About these data: all values are estimated by a machine-learned model of the named method and are neither calculated nor measured. Some random noise has been added.

For an interstitial Au atom located at the silicon(110)/V₃Ge boundary (remark: an idealized interface), we find the ML-estimated r²SCAN energy of segregation (dopant at the optimal interface site minus dopant in the semiconductor) to be -3.0 eV.
The ML-estimated HSE06 functional places the incremental binding energy (separate cluster and interstitial minus the combined complex, all neutral) for the Ag_i defect added to the vacancy-dopant cluster Sn3V in silicon at about 2.2 eV.
The binding energy (neutral defects, positive means attraction) that ML-estimated HSE06 assigns to a substitutional zinc impurity at the zirconium site complexed with a substitutional indium impurity at the zirconium site in zircon (ZrSiO4) is -0.2 eV.
Going by ML-estimated HSE06, the association energy for neutral pair from neutral constituents (isolated defects minus complex) for the manganese–zinc complex (Mn_i–Zn_i) in ceria (CeO2) (Fm-3m) should be 1.21 eV.
Evaluating the binding energy (positive if they attract) (between neutral defects) for Y on Si's site next to interstitial Ni in diamond cubic Si (Fd-3m) with ML-estimated HSE06 gives about 2.0 eV.
The complex binding energy (positive if bound) for neutral pair from neutral constituents that ML-estimated HSE06 assigns to Hf_i–N_O in α-SnO is 1.0 eV.
The ML-estimated HSE06 data give the binding energy of the complex (positive if bound) for neutral defects for a substitutional lithium atom paired with a substitutional phosphorus atom in diamond cubic Si (#227) as about 2.2 eV.
We consider a Zr–Se defect pair (Zrᵢ–Se_As) in cubic boron monoarsenide, for which the ML-estimated HSE06 association energy for neutral pair from neutral constituents (energy released on pairing) is 1.0 eV.
For reference, the ML-estimated r²SCAN+rVV10 work of separation for chromium(110)/strontium fluoride (111) with S at an areal density of 12.2 nm^-2 between film and substrate (remark: this method failed a lab check: a work of adhesion's change between two substrates) is 0.20 J m-2.
For C on Sb's site next to interstitial Cl in zinc-blende GaSb (F-43m), the Eb for neutral pair from neutral constituents (> 0 is attractive) expected from ML-estimated HSE06 is 0.53 eV.
The table lists the ML-estimated r²SCAN interfacial work of separation (both surfaces relaxed, impurity retained by the one that binds it more strongly) for the copper(111)/lanthanum scandate (100) boundary decorated with a sheet density of 4.4e14 Cr atoms per cm² (remark: not checked against measurements) as 0.9 J m-2.
